HfNi8AgW2 in P-4m2; ML-r2SCAN; absorption of a small sphere in water (700 to 1350 nm) 3.4 μm²/μm³